a-Te0.6S0.25Si0.15 | ML-r2SCAN+rVV10 (remark: a learned potential made the glass) | formation energy per atom: -0.15 eV per atom
Nb2ReB2 (P4/mbm), (201) facet | ML-DFT (r2SCAN) | energy of fluorine adsorption with the regularized-restored SCAN (r²SCAN) functional: -1.81 eV
Pt(001) on Ti2N(110) (anti-rutile structure) | ML-r2SCAN+rVV10 (remark: this method failed a lab check) | work of interfacial separation per unit area: 4.96 J m-2
RbIn2Ga4AgTe4S6 (P21/c), (10-2) surface, from the bulk band edges | ML-hybrid DFT (HSE06) | valence band maximum below the vacuum level: 5.80 eV
SrHf3Ti3NbN8 (P-31m) | ML-DFT (r2SCAN) | plasma frequency ωp: 3.68 eV
GaSb0.625As0.375/InP0.375As0.625 grown on GaSb(110) | ML-HSE06 + SOC (remark: this method failed a lab check) | electron barrier from GaAs0.375Sb0.625 into InAs0.625P0.375: -0.30 eV
Li2CoF4 (Pbam) | ML-hybrid DFT (HSE06) | predicted E_gap: 5.10 eV
Sn (R-3m), isolated La solute atom | ML-r2SCAN+rVV10 | solution energy relative to the elemental solute: -0.88 eV
MgAgPb2 (P4/mmm) | ML-DFT (r2SCAN) | bulk modulus: 52 GPa
ZnInSbTe (Pca21), antimony antisite on the zinc site (Sb_Zn) | ML-r2SCAN with HSE06 band edges (remark: further charges may be stable) | (0/-) defect level above the top of the valence band: 0.92 eV
pentatitanium trisilicide/gallium nitride (0001) stack | ML-DFT (r2SCAN) | interface energy per unit area: 0.38 J m-2
BaY5In3 (P63/mcm), (10-10) facet | ML-DFT (r2SCAN) | surface formation energy: 0.85 J m-2
BaMg2Bi2 (P-3m1), (0001) facet, from the bulk band edges | ML-hybrid DFT (HSE06) | valence band maximum below the vacuum level: 3.91 eV
TbTiTaN4 (P4/nmm) | ML-DFT-PBEsol | elastic shear modulus: 106 GPa
Y2Mo3O12 (Pba2), Co on Mo's site | ML-r2SCAN with HSE06 band edges (remark: further charges may be stable) | (0/-) defect level above the top of the valence band: 2.02 eV
a-Ta0.6Pb0.25Ti0.1Ge0.05O2.05 | ML-DFT (r2SCAN) (remark: a learned potential made the glass) | zero-frequency dielectric constant: 20.2
ZrN on Si(110) | ML-r2SCAN with HSE06 band edges (remark: this method failed a lab check) | electron Schottky barrier: 0.47 eV
LaRh2 on AlN(000-1) | ML-DFT (r2SCAN) | interface energy per unit area: 1.65 J m-2
RbInSb3P (P21/m) | ML-DFT (r2SCAN) | isotopically pure average lattice thermal conductivity at 300 K (r2SCAN, BTE): 1.73 W/m·K
Li8PbO6 (R-3), lead self-interstitial (Pb_i), in the growth that favours it most | ML-r2SCAN with HSE06 band edges (remark: further charges may be stable) | midgap formation energy: 4.21 eV
NbNi4Pd5 (P4/mmm) | ML-DFT (r2SCAN) | predicted E_gap: 0.00 eV
Ta3Ca on amorphous Al2O3 | ML-DFT (r2SCAN) (remark: a learned potential made the glass; this method failed a lab check) | effective work function: 3.28 eV
platinum(100) on top of HgCdO2(100) | ML-r2SCAN+rVV10 with HSE06 band edges (remark: this method failed a lab check) | electron Schottky barrier: 0.32 eV
TlNaTe2 (I-42d), (100) facet | ML-r2SCAN+rVV10 | surface formation energy: 0.27 J m-2